Surrogate-model predictions

At the ML-estimated r²SCAN+rVV10 level, palladium silicide (10-10) [P-62m]/cadmium telluride (110) [F-43m] (remark: this method failed a lab check: work of separation) shows an ideal work of separation (W_sep) of 1.2 J/m². According to ML-estimated r²SCAN+rVV10, P6/mmm NbAu2(11-20) on R-3m AgScO2(0001) (remark: this method failed a lab check: work of separation) has an ideal work of separation (W_sep) of 2.2 J/m². According to ML-estimated r²SCAN+rVV10, titanium diantimonide (101) [I4/mcm]/Co2MnSi(111) [Fm-3m] has an ideal work of separation (W_sep) of 3.2 J/m². According to ML-estimated r²SCAN+rVV10, rhodium(111) [Fm-3m]/nickel disilicide (111) [Fm-3m] has an ideal work of separation (W_sep) of 4.5 J/m². At the ML-estimated r²SCAN+rVV10 level, gold(100) [Fm-3m]/indium(110) [I4/mmm] shows an ideal work of separation (W_sep) of 2.2 J/m². According to ML-estimated r²SCAN+rVV10, tin sesquisulfide (001) [Pnma]/calcium iodide (0001) [P-3m1] has an ideal work of separation (W_sep) of 0.2 J/m². According to ML-estimated r²SCAN+rVV10, erbium(0001) [P6_3/mmc]/LuRh2(100) [Fd-3m] has an ideal work of separation (W_sep) of 3.8 J/m². According to ML-estimated r²SCAN+rVV10, I41/a CaZnF4(001) on P42/nmc HfO2(001) has an ideal work of separation (W_sep) of 2.3 J/m². At the ML-estimated r²SCAN+rVV10 level, ScPt3(111) [Pm-3m]/molybdenum mononitride (11-20) [P6_3mc] shows an ideal work of separation (W_sep) of 3.8 J/m². According to ML-estimated r²SCAN+rVV10, tantalum arsenide (001) [I4_1md]/cadmium selenide (10-10) [P6_3mc] (remark: this method failed a lab check: work of separation) has an ideal work of separation (W_sep) of 1.3 J/m². According to ML-estimated r²SCAN+rVV10, Mo3Ge(111) [Pm-3n]/titanium monoxide (20-1) [C2/m] has an ideal work of separation (W_sep) of 3 J/m². According to ML-estimated r²SCAN+rVV10, Ca(001) on N-ended MoN(11−20) (δ-MoN structure) (remark: this method has passed no lab check, and failed one on pairs that react) has a separation work of 2.4 J/m².